Surrogate-model predictions

With ML-DFT-HSE06, we obtain for a nearest-neighbor B_Ga–H_i pair in zinc-blende GaP in F-43m, no. 216 a binding energy (energy cost of separating the pair) for neutral defects of 0.81 eV.
With ML-DFT-r2SCAN, we obtain for vacancy-mediated Sb diffusion on the Be sublattice in wurtzite BeO (q=+1) a migration barrier of 2.79 eV.